Calculated results with some random noise added

crystal	symmetry	system	theory	remark	result
tungsten disulfide (WS₂)	P6₃/mmc	hydrogen interstitial migration, bulk 2H, q = +1	approximate r²SCAN	-	E_mig within the (0 0 1) plane 0.2 eV
carbon (C)	Fd-3m	boron interstitial migration, diamond-cubic, q = -1, unpaired electrons: 2	approximate HSE06	-	energy barrier for three-dimensional migration 3.74 eV
boron nitride (BN)	P6₃/mmc	tungsten interstitial migration, hexagonal, q = +2, unpaired electrons: 2	approximate r²SCAN	-	E_mig within the (0 0 1) plane 1.91 eV
scandia (Sc₂O₃)	Ia-3	iron interstitial migration, bixbyite, q = +3, unpaired electrons: 5	approximate HSE06	-	energy barrier for three-dimensional migration 1.17 eV
YOF	R-3m	Ar migration by the interstitial mechanism, rhombohedral, charge 0	approximate r²SCAN	-	E_mig within the (0 0 1) plane 0.94 eV
niobium (Nb)	Im-3m	niobium-vacancy-assisted migration of niobium-site cobalt, bcc	approximate r²SCAN	-	energy barrier for three-dimensional migration 1.79 eV
tantalum carbide (TaC)	Fm-3m	tantalum-vacancy-assisted migration of tantalum-site indium, rock-salt	approximate r²SCAN	-	energy barrier for three-dimensional migration 5.48 eV
InP	F-43m	K migration by the interstitial mechanism, zinc-blende, charge +1	approximate r²SCAN	-	energy barrier for three-dimensional migration 1.15 eV
STO (SrTiO₃)	I4/mcm	oxygen-vacancy-assisted migration of oxygen-site chlorine, tetragonal, q = +3	approximate r²SCAN	The guest and the vacancy have formal charges of one sign, so they may repel, and be kept together only by the definition	energy barrier for three-dimensional migration 0.28 eV
zinc oxide (ZnO)	P6₃mc	zinc-vacancy-assisted migration of zinc-site nickel, wurtzite, q = -2, unpaired electrons: 2	approximate HSE06	-	E_mig within the (0 0 1) plane 1.03 eV
zinc selenide (ZnSe)	F-43m	phosphorus interstitial migration, zinc-blende, q = +1	approximate r²SCAN	-	energy barrier for three-dimensional migration 1.33 eV
ZrO2	P21/c	Ge migration by the interstitial mechanism, monoclinic, charge 0	approximate r²SCAN	-	E_mig within the (1 0 0) plane 2.46 eV
gallium nitride (GaN)	P6₃mc	nitrogen-vacancy-assisted migration of nitrogen-site fluorine, wurtzite, q = +3	approximate HSE06	The guest and the vacancy have formal charges of one sign, so they may repel, and be kept together only by the definition	E_mig within the (0 0 1) plane 3.48 eV
AlAs	F-43m	Fe migration by the interstitial mechanism, zinc-blende, charge +1, unpaired electrons: 3	approximate HSE06	-	energy barrier for three-dimensional migration 0.66 eV
cobalt disilicide (CoSi₂)	Fm-3m	silicon-vacancy-assisted migration of silicon-site phosphorus, fluorite-type	approximate r²SCAN	-	energy barrier for three-dimensional migration 2.93 eV
IGZO (InGaZnO₄)	P2/m	chromium interstitial migration, ordered crystalline, q = +3, unpaired electrons: 3	approximate r²SCAN	r2SCAN's barrier changed by +0.41 eV from the smaller supercell to the larger, so it may not be converged in the cell's size	migration energy barrier along the [0 1 0] direction 1.43 eV
hafnia (HfO₂)	P2₁/c	cobalt interstitial migration, monoclinic, q = +2, unpaired electrons: 1	approximate r²SCAN	If the spin changes on the way, to 3 unpaired electrons, the barrier in r2SCAN could be as low as 3.10 eV; If the spin changes on the way, to 3 unpaired electrons, the barrier in HSE06 could be as low as 2.89 eV	migration energy barrier along the [1 0 1] direction 4.07 eV
disilicon dinitride oxide (Si₂N₂O)	Cmc2₁	cobalt interstitial migration, orthorhombic, q = 0, unpaired electrons: 1	approximate HSE06	-	migration energy barrier along the [0 0 1] direction 0.04 eV
gallium antimonide (GaSb)	F-43m	phosphorus interstitial migration, zinc-blende, q = +1	approximate HSE06	-	energy barrier for three-dimensional migration 0.16 eV
GeO2	P3121	Sn migration by the interstitial mechanism, α-quartz, charge +4	approximate HSE06	r2SCAN's barrier changed by -0.35 eV from the smaller supercell to the larger, so it may not be converged in the cell's size	migration energy barrier along the [0 0 1] direction 0.81 eV
HZO (HfZrO₄)	Pc	sodium interstitial migration, ordered ferroelectric, q = +1	approximate HSE06	-	migration energy barrier along the [1 0 0] direction 1.81 eV
In2O3	Ia-3	B migration by the interstitial mechanism, bixbyite, charge +3	approximate r²SCAN	-	energy barrier for three-dimensional migration 1.47 eV
copper (Cu)	Fm-3m	copper-vacancy-assisted migration of copper-site chromium, fcc	approximate r²SCAN	-	energy barrier for three-dimensional migration 0.58 eV
silicon carbide (SiC)	P6₃mc	silicon-vacancy-assisted migration of silicon-site nitrogen, 4H, q = -2, unpaired electrons: 1	approximate r²SCAN	-	E_mig within the (0 0 1) plane 5.91 eV
calcium fluoride (CaF₂)	Fm-3m	calcium-vacancy-assisted migration of calcium-site magnesium, fluorite-type, q = -2	approximate HSE06	-	energy barrier for three-dimensional migration 1.8 eV
zinc telluride (ZnTe)	F-43m	tin interstitial migration, zinc-blende, q = 0	approximate r²SCAN	-	energy barrier for three-dimensional migration 0.68 eV
gallium phosphide (GaP)	F-43m	bromine interstitial migration, zinc-blende, q = +1	approximate HSE06	-	energy barrier for three-dimensional migration 0.81 eV
Si	Fd-3m	Al migration by the vacancy mechanism, diamond-cubic, on Si's site, paired with a vacancy of Si, charge 0, unpaired electrons: 1	approximate r²SCAN	-	energy barrier for three-dimensional migration 1.05 eV
nickel monosilicide (NiSi)	Pnma	nickel-vacancy-assisted migration of nickel-site zirconium, orthorhombic	approximate r²SCAN	-	migration energy barrier along the [0 1 0] direction 2.24 eV
zinc sulphide (ZnS)	F-43m	sulfur-vacancy-assisted migration of sulfur-site nitrogen, zinc-blende, q = -1	approximate r²SCAN	The lowest form's or the saddle's largest moves, in the smaller cell and then in HSE06, add up to over 0.8 Å, so HSE06's value is less sure	energy barrier for three-dimensional migration 3.09 eV
tin monoxide (SnO)	P4/nmm	oxygen-vacancy-assisted migration of oxygen-site sulfur, tetragonal, q = +2	approximate HSE06	-	E_mig within the (0 0 1) plane 1.1 eV
aluminum nitride (AlN)	P6₃mc	cobalt interstitial migration, wurtzite, q = 0, unpaired electrons: 1	approximate r²SCAN	The lowest form's or the saddle's largest moves, in the smaller cell and then in HSE06, add up to over 0.8 Å, so HSE06's value is less sure	E_mig within the (0 0 1) plane 0.4 eV